Machine-learning estimates, not calculations

[ML-HSE] rock-salt MgO, Se_O–Zr_Mg: pairing energy (neutral defects, energy released on pairing) = 0.49 eV